Neural-network predictions for materials that may not exist

formula; functional; remark; work of separation (WoS) [J/m^2]
Cm ScAl3N4(010) [wurtzite (11-20)] on R-3m KPrTe2(10-11), fit 4; ML-r2SCAN+rVV10; this method failed a lab check; 0.5
P63/mmc WS2(0001) on Imma Zn2SnO4(001) [spinel (100)]; ML-r2SCAN+rVV10; this method failed a lab check; 0.5
F-43m TmNiSb(110) on R-3m CdCl2(0001); ML-r2SCAN+rVV10; this method failed a lab check; 0.5
Pmc21 AlGaN2(110) [wurtzite (10-10)] on Pcca BiGaO3(100); ML-r2SCAN+rVV10; this method failed a lab check; 2.6
orthorhombic ThS₂(001) covered by bcc Cs(110), fit 2; ML-r2SCAN+rVV10; this method failed a lab check; 0.8
hexagonal MoTe₂(0001) covered by β′-NbRu(111), fit 2; ML-r2SCAN+rVV10; this method failed a lab check; 1.6
orthorhombic BaTiO₃(100) covered by rhombohedral NaLuS₂(10-14); ML-r2SCAN+rVV10; this method failed a lab check; 1.7
C2/m PaOBr3(001) on Fd-3m ZnRh2O4(110); ML-r2SCAN+rVV10; this method failed a lab check; 0.8
R-3m KDyS2(10-11) on Fddd RuAl2(001); ML-r2SCAN+rVV10; this method failed a lab check; 0.9
trigonal Se(10-10) covered by cubic HfRu(110); ML-r2SCAN+rVV10; this method failed a lab check; 3.4
tetragonal K₂PdCl₄(001) covered by δ-NbN(100); ML-r2SCAN+rVV10; this method failed a lab check; 0.4
Fm-3m Rh(111) on P6/mmm NdGa2(0001), fit 4; ML-r2SCAN+rVV10; this method failed a lab check; 4.1
F-43m CdTe(110) on Fm-3m Ir2P(110); ML-r2SCAN+rVV10; this method failed a lab check; 1.6
rhombohedral Al₄C₃(0001) covered by cubic Ir(110); ML-r2SCAN+rVV10; this method failed a lab check; 2.8
c-BN(110) covered by cubic Cs₂TeCl₆(110); ML-r2SCAN+rVV10; this method failed a lab check; 0.2
tetragonal CdGeAs₂(101) covered by cubic CoAl(110), fit 2; ML-r2SCAN+rVV10; this method failed a lab check; 1.8
tetragonal CuInS₂(103) covered by hexagonal Ru(0001); ML-r2SCAN+rVV10; this method failed a lab check; 2.5
P21/c MoO2(100) on Pmn21 Cu2HgSiSe4(010); ML-r2SCAN+rVV10; this method failed a lab check; 0.5
tetragonal ScVO₄(110) covered by hexagonal AlB₂(10-12); ML-r2SCAN+rVV10; this method failed a lab check; 1.6
β-Lu₂Si₂O₇(010) covered by fcc Ag(100); ML-r2SCAN+rVV10; this method failed a lab check; 0.9
zircon-type HfSiO₄(101) covered by cubic NaCl(110), fit 2; ML-r2SCAN+rVV10; this method failed a lab check; 1.1
I4/mmm HfH2(112) on P2/c InTaO4(010); ML-r2SCAN+rVV10; this method failed a lab check; 2.3
F-43m ZnS(110) on I4/mcm RbN3(112); ML-r2SCAN+rVV10; this method failed a lab check; 0.6
tetragonal TiH₂(101) covered by cubic LiCl(100); ML-r2SCAN+rVV10; this method failed a lab check; 0.4